Rough figures, taken from calculations and perturbed at random.

The approximate r2SCAN formation energy of a vacancy for diffusion of gold-site indium via gold vacancies in fcc Au (No. 225) is 0.52 eV.
Based on approximate r2SCAN, the formation energy of a vacancy for diffusion of gold-site indium via gold vacancies in fcc Au (No. 225) is estimated at about 0.35 eV.
For reference, the approximate r2SCAN formation energy of a vacancy for diffusion of niobium-site silver via niobium vacancies in bcc Nb (No. 229) is about 3.10 eV.
Entry for diffusion of tantalum-site niobium via tantalum vacancies in bcc Ta (No. 229): approximate r2SCAN formation energy of a vacancy = 3.3 eV.
For Al migration by the vacancy mechanism in Ta (Im-3m, bcc, on Ta's site, paired with a vacancy of Ta), the approximate r2SCAN formation energy of a vacancy is about 2.85 eV.
Approximate r2SCAN predicts the formation energy of a vacancy for diffusion of molybdenum-site tungsten via molybdenum vacancies in bcc Mo (No. 229) to be about 3.15 eV.
For diffusion of molybdenum-site ruthenium via molybdenum vacancies in bcc Mo (No. 229), the formation energy of a vacancy at the approximate r2SCAN level of theory is about 2.72 eV.
Here the formation energy of a vacancy for diffusion of rhodium-site palladium via rhodium vacancies in fcc Rh (No. 225) is given by approximate r2SCAN as 1.6 eV.
Evaluating the formation energy of a vacancy for diffusion of titanium-site platinum via titanium vacancies in hcp Ti (No. 194) with approximate r2SCAN gives 2.14 eV.
When diffusion of ruthenium-site indium via ruthenium vacancies in hcp Ru (No. 194) is treated with approximate r2SCAN, the formation energy of a vacancy is about 3.2 eV.
System: diffusion of tungsten-site vanadium via tungsten vacancies in bcc W (No. 229); functional: approximate r2SCAN; formation energy of a vacancy: about 3.37 eV.
Modelling diffusion of rhodium-site rhenium via rhodium vacancies in fcc Rh (No. 225) with approximate r2SCAN, one finds that the formation energy of a vacancy is 2.06 eV.
In the case of Ti migration by the vacancy mechanism in Ag (Fm-3m, fcc, on Ag's site, paired with a vacancy of Ag), the formation energy of a vacancy from approximate r2SCAN is about 1.20 eV.
What does approximate r2SCAN give for the formation energy of a vacancy of diffusion of nickel-site ruthenium via nickel vacancies in fcc Ni (No. 225)? about 1.67 eV.
Within approximate r2SCAN, the formation energy of a vacancy for diffusion of nickel-site gold via nickel vacancies in fcc Ni (No. 225) comes to 1.2 eV.
